# Machine-learning estimates for possibly hypothetical materials

a (001)-oriented tetragonal Li1 Nb1 O4 Zn1 surface (P4322) (from the bulk band edges) was studied in ML-HSE06, where its conduction band minimum below the vacuum level equals 3.3 eV.
The (0001) surface of InI3 (R-3) (from the bulk band edges) was studied in ML-HSE06, where its conduction band minimum below the vacuum level equals 4.3 eV.
a (101)-oriented monoclinic Ca1 Fe2 O4 surface (P21/m) (from the bulk band edges) was studied in ML-HSE06, where its conduction band minimum below the vacuum level equals 3.1 eV.
Within ML-HSE06, the (0001) surface of GeP4Se7 (P-3m1) (from the bulk band edges) is found to have a conduction band minimum below the vacuum level of 4.4 eV.
Within ML-HSE06, the (110) surface of BaAs2O6 (C2) (from the bulk band edges) is found to have a conduction band minimum below the vacuum level of 2.7 eV.
a (100)-oriented orthorhombic Bi2 Ca1 S9 Ta2 surface (Cmc21) (from the bulk band edges) was studied in ML-HSE06, where its conduction band minimum below the vacuum level equals 4.9 eV.
The (110) surface of AgPtInO4 (Imma) (from the bulk band edges) was studied in ML-r2SCAN, where its conduction band minimum below the vacuum level equals 4.4 eV.
a (001)-oriented monoclinic Cu3 O8 P2 surface (P21/c) (from the bulk band edges) was studied in ML-HSE06, where its conduction band minimum below the vacuum level equals 4.5 eV.
The (010) surface of Ca2V2O7 (C2/m) (from the bulk band edges) was studied in ML-HSE06, where its conduction band minimum below the vacuum level equals 2.0 eV.
The (11-1) surface of AlAsO4 (C2/c) (from the bulk band edges) was studied in ML-r2SCAN, where its conduction band minimum below the vacuum level equals 4.3 eV.
The (20-1) surface of Sc4Ti3O12 (P1) (from the bulk band edges) was studied in ML-r2SCAN, where its conduction band minimum below the vacuum level equals 3.6 eV.
a (311)-oriented cubic Ag1 Cl1 surface (Fm-3m) (from the bulk band edges) was studied in ML-r2SCAN, where its conduction band minimum below the vacuum level equals 4.8 eV.